ML estimates for materials that may not exist:

Calculations on Sr3Ca12Ti (P4/mmm) with ML-DFT-r2SCAN yield a formation energy from the elements of 0.09 eV per atom.